Task: estimate the ML-DFT (r2SCAN) result for intermetallic Mg$_{12}$Ag$_{2}$BiPd$_{3}$ [P6$_{3}$mc, #186].
Answer: C$_{44}$ 23 GPa

Task: estimate the ML-DFT (r2SCAN) result for intermetallic ScTi$_{4}$Al$_{2}$Ru$_{3}$ [Pm, #6].
Answer: C$_{44}$ 80 GPa

Task: estimate the ML-DFT (r2SCAN) result for SrPtF6 [R-3].
Answer: C$_{44}$ 21 GPa

Q: What does ML-DFT (r2SCAN) give for intermetallic Pt$_{6}$BaGa$_{5}$ [Immm, #71]?
A: The C$_{44}$ is 42 GPa.

Task: estimate the ML-r2SCAN+rVV10 result for the vanadium telluride V$_{3}$Te$_{2}$ [I4/mmm, #139].
Answer: C$_{44}$ 15 GPa

Q: What does ML-DFT (r2SCAN) give for V2Te [C2/m]?
A: The C$_{44}$ is 52 GPa.

Q: What does ML-r2SCAN+rVV10 give for Ag$_{2}$Cu(SeO$_{3}$)$_{2}$ [C2/m, #12]?
A: The C$_{44}$ is 9 GPa.

Q: What does ML-DFT (r2SCAN) give for Sr16Pt15O48 [R-3m]?
A: The C$_{44}$ is 41 GPa.

Q: What does ML-DFT (r2SCAN) give for intermetallic RhCuGa$_{2}$ [C2/m, #12]?
A: The C$_{44}$ is 75 GPa.

Task: estimate the ML-r2SCAN+rVV10 result for Sn2Ge2Te3Se3 [I4mm].
Answer: C$_{44}$ 10 GPa

Task: estimate the ML-r2SCAN+rVV10 result for the mercury zinc telluride Hg$_{2}$ZnTe$_{3}$ [Cc, #9].
Answer: C$_{44}$ 16 GPa

Q: What does ML-DFT (r2SCAN) give for intermetallic LiCoSn [Pnma, #62]?
A: The C$_{44}$ is 44 GPa.